hexagonal LaAl₄Si₃ (space group P-6m2) was studied in ML-DFT (r2SCAN), where its F_vib(600 K) equals -108 meV atom⁻¹.
Within ML-r²SCAN+rVV10, monoclinic P₂O₄ (space group P2₁/c) is found to have a F_vib(600 K) of 2 meV atom⁻¹.
Within ML-DFT (r2SCAN), orthorhombic Nb₂ON₂F (space group Fmmm) is found to have a F_vib(600 K) of -37 meV atom⁻¹.
Within ML-r²SCAN+rVV10, orthorhombic Sc₁₈Zn₃Br₂₀Cl₁₀ (space group Pnnm) is found to have a F_vib(600 K) of -167 meV atom⁻¹.
orthorhombic SbH₄NaMgF₄ (space group Pna2₁) was studied in ML-DFT (r2SCAN), where its F_vib(600 K) equals -1 meV atom⁻¹.
Within ML-r²SCAN+rVV10, MgIn2Se4 (space group R-3m) is found to have a F_vib(600 K) of -186 meV atom⁻¹.
Within ML-r²SCAN+rVV10, tetragonal BaInGaTe₄ (space group P4/nbm) is found to have a F_vib(600 K) of -238 meV atom⁻¹.
Within ML-r²SCAN+rVV10, monoclinic Cs₂BaUSe₄ (space group P2/m) is found to have a F_vib(600 K) of -248 meV atom⁻¹.